Machine-learning estimates, not calculations

Ge interstitial migration in zinc-blende GaSb in F-43m, cubic (2- charge state) was studied in ML-estimated HSE, where its migration barrier equals 0.91 eV.

The Be(Sc)-Mn(i) associate in cubic Sc2O3 in Ia-3, cubic was studied in surrogate HSE, where its pairing energy (> 0 is attractive) for neutral defects equals 4.29 eV.

The Ba(Si)-Fe(Si) associate in beta-Si3N4 was studied in estimated HSE (remark: shallow levels aren't counted), where its (−/2−) level relative to the valence band maximum equals 2.36 eV.

Ag on Mg's site next to Nb on Mg's site in MgO in Fm-3m was studied in estimated HSE, where its pairing energy (> 0 is attractive) for Ag(Mg)[−] + Nb(Mg)[0] -> (Ag(Mg)-Nb(Mg))[−] equals 0.22 eV.

Within ML-estimated HSE, the Fe(Al)-Fe(i) associate in alpha-Al2O3 (remark: shallow levels aren't counted) is found to have a (0/−) level relative to the valence band maximum of 5.49 eV.

Diffusion of Zr-site B via Zr vacancies in rock-salt ZrN in Fm-3m, cubic was studied in ML-estimated r²SCAN, where its migration barrier equals 3.12 eV.

The V(O)-Na(i) associate in α-quartz SiO2 was studied in ML-predicted HSE, where its pairing energy (> 0 is attractive) for Fermi level at the conduction band minimum equals 0.93 eV.

The Mg(Hf)-Mn(Hf) associate in HfO2 in Pca2_1, orthorhombic was studied in estimated HSE (remark: shallow levels aren't counted), where its (+/−) level relative to the valence band maximum equals 1.19 eV.

Within ML-HSE, S interstitial migration in zinc-blende InP in F-43m, cubic (2+ charge state) is found to have a migration barrier of 1.3 eV.

The Si(Ge)-Zn(Ge) associate in tetragonal GeO2 was studied in surrogate HSE (remark: shallow levels aren't counted), where its (+/0) level relative to the valence band maximum equals 0.23 eV.

Cu on Zn's site next to Zr on Zn's site in zinc-blende ZnSe in F-43m was studied in ML-predicted HSE, where its pairing energy (> 0 is attractive) for Cu(Zn)[−] + Zr(Zn)[0] -> (Cu(Zn)-Zr(Zn))[−] equals 0.16 eV.

H interstitial migration in tetragonal SnO in P4/nmm, tetragonal (1- charge state) was studied in surrogate r²SCAN, where its migration barrier equals 0.48 eV.

Ni interstitial migration in zinc-blende BAs in F-43m, cubic (2+ charge state) was studied in surrogate r²SCAN, where its migration barrier equals 1.61 eV.

He interstitial migration in 3C-SiC in F-43m, cubic (2+ charge state) was studied in surrogate HSE, where its migration barrier equals 2.14 eV.

Cl on Si's site next to Ta on Si's site in diamond cubic Si in Fd-3m was studied in ML-estimated HSE (remark: shallow levels aren't counted), where its (2+/+) level relative to the valence band maximum equals 0.5 eV.

Within surrogate HSE, the Sr(Ge)-N(i) associate in diamond-cubic Ge in Fd-3m, cubic is found to have a pairing energy (> 0 is attractive) for Sr(Ge)[−] + N(i)[0] -> (Sr(Ge)-N(i))[−] of 1.25 eV.

Within ML-estimated HSE, the Ge(Ga)-Te(N) associate in wurtzite GaN in P6_3mc, hexagonal is found to have a pairing energy (> 0 is attractive) for neutral defects of -0.57 eV.

Diffusion of Ta-site K via Ta vacancies in WC-type TaN in P-6m2, hexagonal was studied in estimated r²SCAN, where its migration barrier equals 3.93 eV.

Within ML-predicted r²SCAN, W migration by the interstitial mechanism in In2O3 in Ia-3 (bixbyite, charge +3) is found to have a migration barrier of 1.77 eV.

The Re(W)-Sn(W) associate in 2H-WS2 was studied in surrogate HSE, where its pairing energy (> 0 is attractive) for Fermi level at the conduction band minimum equals 0.47 eV.

Te interstitial migration in wurtzite ZnO in P6_3mc, hexagonal (2+ charge state) was studied in ML-estimated HSE, where its migration barrier equals 0.82 eV.

The Au(C)-In(C) associate in diamond (C) was studied in surrogate HSE (remark: shallow levels aren't counted), where its (0/−) level relative to the valence band maximum equals 2.56 eV.

Fe on Ga's site next to Ti on Ga's site in zinc-blende GaAs in F-43m was studied in ML-HSE, where its pairing energy (> 0 is attractive) for neutral defects equals 0.57 eV.

Within ML-estimated HSE, the Ga(Zn)-Zr(In) associate in InGaZnO4 in P2/m, monoclinic (modeled as an ordered alloy) is found to have a pairing energy (> 0 is attractive) for Ga(Zn)[+] + Zr(In)[+] -> (Ga(Zn)-Zr(In))[2+] of -0.25 eV.